These calculated values have been blurred a little, so none is exact.

Approximate PBE0 puts the transition level ε(+3/0) measured from the VBM for an indium vacancy paired with a molybdenum substitutional on indium (VIn–MoIn) in cubic In$_{2}$O$_{3}$ (remark: the host may rearrange around Mo_In–v_In(+3)) at 1.63 eV.
Note that the approximate HSE E$_{mig}$ for 3D diffusion for Cr migration by the interstitial mechanism in CaF2 (Fm-3m, fluorite-type, charge +3, unpaired electrons: 3) is 1.8 eV.
Next is an oxygen interstitial paired with nitrogen on a lattice site ($\mathrm{O_{i}}$–$\mathrm{N_{Si}}$) in Si, where approximate HSE puts the transition level ε(0/-1) measured down from the CBM at about -0.2 eV.
Applied to Ag on Zn's site next to a vacancy of Zn in zinc-blende ZnS (F-43m) (remark: the host may rearrange around Ag_Zn–v_Zn(0); Ag_Zn–v_Zn can rearrange into a lower defect), approximate HSE gives the association energy (isolated defects minus complex) for $\mathrm{Ag_{Zn}}$[0] + $\mathrm{V_{Zn}}$[0] -> ($\mathrm{Ag_{Zn}}$–$\mathrm{V_{Zn}}$)[0] as 0.47 eV.
The table lists the approximate r²SCAN+rVV10 with HSE06 band edges conduction band offset of Y$_{2}$MoO$_{6}$ with respect to MgI$_{2}$ for a monoclinic Y$_{2}$MoO$_{6}$(010)/trigonal magnesium iodide (0001) junction as about -1.76 eV.
The short answer is that the approximate r²SCAN association energy (isolated defects minus complex) for $\mathrm{Mo_{W}}$[0] + $\mathrm{P_{Se}}$[-1] -> ($\mathrm{Mo_{W}}$–$\mathrm{P_{Se}}$)[-1] for a phosphorus substitutional on selenium paired with a molybdenum substitutional on tungsten (PSe–MoW) in 2H-Se$_{2}$W (P6$_{3}$/mmc) is about 0.29 eV.
We report the approximate r²SCAN interstitial energy in the silicon interior with respect to the main interface site for a substitutional S impurity (Ge or Si site) at the Si$_{0.5}$Ge$_{0.5}$-on-Si(110) interface (1.19×10¹⁴/cm²) (remark: the alloy is an ordered stand-in) as about 0.1 eV.
System: Hf on Zr's site next to Sc on Zr's site in monoclinic ZrO2 (P21/c); functional: approximate HSE; association energy (isolated defects minus complex) for neutral pair from neutral constituents: -0.14 eV.
